# Learned estimates of DFT results for real and hypothetical materials

When a Ga interstitial in monoclinic Sr₃Ga₂P₄ (C2/c, no. 15) is calculated with ML-DFT-HSE06 (remark: further charges may be stable), the acceptor ionization energy (0/1-) is 1.43 eV.